Read every value below as a machine-learned estimate of what the stated method would give, not as a calculation or measurement. Some random noise has been added.

For ζ-Fe2N-type W2C(111) covered first with an amount of S equivalent to 0.71 ML and then with Ga(010) (remark: not checked against measurements), the ML-predicted r2SCAN interfacial work of separation is about 0.88 J/m².
ML-predicted r2SCAN+rVV10 | an interface holding 5.7 atoms of Cl per square nanometre between Os(0001) and ZrO2-ended BaZrO3(001) (cubic perovskite structure) (remark: this method failed a lab check: a work of adhesion's change between two substrates) | separation energy per unit area (after relaxation, impurity kept on the side that minimizes the energy) | 0.7 J/m2
The ML-predicted r2SCAN+rVV10 result for the relaxed separation work (lower of the values for leaving the impurity on the film or on the substrate) of a film of Cu(001) on aluminium diboride-type ScB2(10-11) with 0.38 ML of Si at the interface (remark: this method has passed no lab check, and failed one on pairs that react) is about 3.1 J/m².
What does ML-predicted r2SCAN give for the interfacial work of separation of the Re(0001)/baddeleyite-type ZrO2(-111) interface with B at 12.8 atoms per nm² (remark: not checked against measurements)? 1.0 J/m².
For a film of Rh(001) on IrO2(100) (rutile structure) with Al at 0.75 monolayer coverage at the interface (remark: not checked against measurements), the work of separation after relaxation expected from ML-predicted r2SCAN is about 3.27 J/m2.
If you need the work of separation after relaxation for Ir(001) in contact with TiN(001) (rock salt structure) across an interface containing 10.0 atoms/nm² of Mn (remark: not checked against measurements), ML-predicted r2SCAN gives 2.9 J/m2.
If ML-predicted r2SCAN is used for Pb(111) bonded to B-ended ZrB2(0001) (aluminium diboride structure) with O at a dose of 1.0e15 cm^-2 in between (remark: not checked against measurements), the resulting work of separation is 0.0 J/m².
Our ML-predicted r2SCAN+rVV10 estimate of the relaxed separation work (lower of the values for leaving the impurity on the film or on the substrate) for Ba(110) on rock salt-type TiC(110) with an amount of N equivalent to 1.67 ML between them (remark: this method has passed no lab check, and failed one on pairs that react) is 2.6 J/m2.
The ML-predicted r2SCAN value of the impurity-modified work of separation for Cu(001) on CaF2(111) (fluorite structure) with Ti at an areal density of 9.2 nm^-2 between them (remark: not checked against measurements) is 1.4 J/m2.
ML-predicted r2SCAN puts the interfacial work of separation for the Rh(111)/LiTaO3(10-10) (lithium niobate structure) boundary decorated with H at an areal density of 8.5 nm^-2 (remark: not checked against measurements) at 0.55 J/m².
At the ML-predicted r2SCAN+rVV10 level, the interfacial work of separation for a film of NiAl(110) on MoSi2(001) (molybdenum disilicide structure) with S at 3.3 atoms per nm² at the interface (remark: this method has passed no lab check, and failed one on pairs that react) is 1.4 J/m2.
The interfacial work of separation (both surfaces relaxed, impurity retained by the one that binds it more strongly) for K2NiF4-type Sr2TiO4(001) covered first with a sheet density of 4.7e14 S atoms per cm² and then with Ir(111) (remark: this method failed a lab check: a work of adhesion's change between two substrates), according to ML-predicted r2SCAN+rVV10, is 0.61 J/m².
The ML-predicted r2SCAN result for the relaxed interfacial work of separation of the Ag(001)/rock salt-type VC(001) boundary decorated with O at a coverage of 0.20 ML (remark: not checked against measurements) is 0.57 J/m2.
For CuZn(110)/rock salt-type MgO(110) with F impurities at 8.0e14 cm⁻² between film and substrate (remark: this method failed a lab check: a work of adhesion's change between two substrates), the work of separation expected from ML-predicted r2SCAN+rVV10 is about 3.0 J/m².
Estimated relaxed work of separation (cost per unit area of detaching the film, with the impurity on the more favourable face) for the Pt(111)/andalusite-type Al2SiO5(001) interface after the addition of 0.41 ML of O (remark: this method failed a lab check: a work of adhesion's change between two substrates) (ML-predicted r2SCAN+rVV10): about 1.01 J/m².
Based on ML-predicted r2SCAN, the work of separation for a film of W(110) on TiC(001) (rock salt structure) with 9.5 C atoms per square nanometre at the interface (remark: not checked against measurements) is estimated at about 3.4 J/m².
